A machine-learned model estimated all of the following values to approximate the stated functional; they are not calculations or measurements. Some random noise has been added.

For the product of the B interstitial falling into the V_Te defect in zinc-blende CdTe (remark: all defects neutral), we find the estimated HSE06 binding energy to be 2.2 eV.
The predicted neutral-state binding energy for the Zn interstitial in the first coordination shell of the Se-on-Te substitution in zinc-blende CdTe, using estimated HSE06, is 0.0 eV.
In this work, the pairwise binding energy for the first-neighbour pair formed by an extra Sc atom between lattice sites and an extra Ta atom between lattice sites in AlAs (remark: all defects neutral) at the estimated HSE06 level is 1.43 eV.
The estimated HSE06 functional places the total vacancy-dopant binding energy for a dopant-vacancy complex of composition Mg3BV in germanium (remark: all defects neutral) at 2.70 eV.
The pair stabilization energy (energy saved by combining two neutral defects into a neutral complex) for InP (F-43m) with the Bi-on-In substitution sitting right next to Zn at an interstitial site, according to estimated HSE06, is 0.60 eV.
Turning to the amorphous Hf2La2O7/Si(001) interface with the Zn_i defect (remark: an idealized interface; a learned potential made the glass), the estimated r2SCAN segregation energy amounts to -1.47 eV.
For the Br_Si substitutional defect immediately neighbouring La on the Si sublattice in Si (Fd-3m), estimated HSE06 gives the pair binding energy (energy of the isolated neutral defects minus that of the neutral pair) as 3.6 eV.
The estimated r2SCAN+rVV10 interfacial work of separation for In(101) deposited over Cl impurities at 2.4e14 cm⁻² on HfC(110) (rock salt structure) (remark: this method has passed no lab check, and failed one on pairs that react) is about 1.9 J/m².
With the estimated r2SCAN functional, the interfacial work of separation (both surfaces relaxed, impurity retained by the one that binds it more strongly) for the Cu(001)/NbC(110) (rock salt structure) boundary decorated with B at a coverage of 0.61 ML (remark: not checked against measurements) works out to 2.40 J/m².
